Calculated results with some random noise added

AlAs [F-43m], +2 state of Ge_int, zinc-blende | approximate r2SCAN | kinetic barrier to long-range diffusion (in all three dimensions) 1.78 eV